{"formula": "Sm2PtGe3 (102) surface", "sg": "Fmmm", "xc": "ML-r²SCAN", "work function [eV]": 3.9}
{"formula": "CeNi2Ag3", "sg": "P6/mmm", "xc": "ML-GGA-PBEsol", "predicted band gap [eV]": 0.0}
{"formula": "ScSbSe", "sg": "P4/nmm", "xc": "ML-r2SCAN+rVV10", "plasma frequency [eV]": 5.0}
{"formula": "KGa(MoO4)2 (10-12) surface", "sg": "P-3m1", "xc": "ML-r²SCAN", "surface energy [J/m²]": 0.3}
{"formula": "TaTe2", "sg": "R3m", "xc": "ML-r2SCAN+rVV10", "plasma frequency [eV]": 2.2}
{"formula": "MgAlGaTeSe3 (201) surface", "sg": "C2/m", "case": "from the bulk band edges", "xc": "ML-r2SCAN+rVV10", "ionization energy [eV]": 5.9}
{"formula": "cubic PdCu3(111) deposited on trigonal TiS2(0001)", "xc": "ML-r2SCAN+rVV10", "remark": "this method failed a lab check", "work of separation [J/m²]": 1.3}
{"formula": "a-SiO2/a-HfO2 heterostructure with a ternary oxide interlayer of 75 cation% Pr and 25 cation% Dy", "xc": "ML-r²SCAN", "remark": "a learned potential made the glass; this method failed a lab check; the HfO2 is largely crystalline", "threshold shift [V]": -0.56}
{"formula": "TiP3N6", "sg": "P-62c", "xc": "ML-r²SCAN", "bulk modulus [GPa]": 163}
{"formula": "Rb2Hg3Cl8", "sg": "C2/m", "xc": "ML-r2SCAN+rVV10", "electron effective mass [electron masses]": 0.6}
{"formula": "CsLuMgS3 (130) surface", "sg": "Cmcm", "xc": "ML-r2SCAN+rVV10", "surface energy [J/m²]": 0.5}
{"formula": "Hf8Nb2As5N5", "sg": "C2/c", "xc": "ML-r²SCAN", "shear modulus [GPa]": 100}
{"formula": "a-SiO2/a-HfO2 heterostructure with a ternary oxide interlayer of 50 cation% Cs and 50 cation% Zr", "xc": "ML-r²SCAN", "remark": "a learned potential made the glass; this method failed a lab check; the HfO2 is largely crystalline", "threshold shift [V]": -1.14}
{"formula": "a-SiO2/a-HfO2 heterostructure with a ternary oxide interlayer of 75 cation% In and 25 cation% Tc", "xc": "ML-r²SCAN", "remark": "a learned potential made the glass; this method failed a lab check; the HfO2 is largely crystalline", "threshold shift [V]": -0.16}
{"formula": "double perovskite Sr2ZnIrO6 (100) surface", "sg": "P21/c", "xc": "ML-r²SCAN", "surface energy [J/m²]": 1.2}
{"formula": "bilayer NbRhTe4", "xc": "ML-r2SCAN+rVV10", "remark": "this method failed a lab check", "work of separation [J/m²]": 0.37}
{"formula": "interface between CoAu and HfO2", "xc": "ML-r²SCAN", "remark": "a learned potential made the glass; this method failed a lab check", "effective work function [eV]": 4.7}
{"formula": "amorphous Ti58Al24Ge18 oxide", "xc": "ML-r2SCAN+rVV10", "remark": "a learned potential made the glass", "Young's modulus [GPa]": 117}
{"formula": "CsNaHgS2", "sg": "Cmme", "xc": "ML-r2SCAN+rVV10", "predicted band gap [eV]": 2.8}
{"formula": "Ba3GaF9", "sg": "Pnma", "case": "interstitial Ga", "xc": "ML-HSE", "remark": "further charges may be stable", "transition level above valence band (0/-1) [eV]": 6.3}
{"formula": "amorphous As28Ga8Se64", "xc": "ML-r²SCAN", "remark": "a learned potential made the glass", "static dielectric constant": 12}
{"formula": "SrB2O4", "sg": "R3c", "xc": "ML-HSE", "electronic permittivity": 2.5}
{"formula": "ThNCl", "sg": "Pm-3m", "xc": "ML-HSE", "predicted band gap [eV]": 3.4}
{"formula": "Mg0.5Ta0.4Si0.1O1.7 glass", "xc": "an ML model of a learned potential", "density [g/cm³]": 5.4}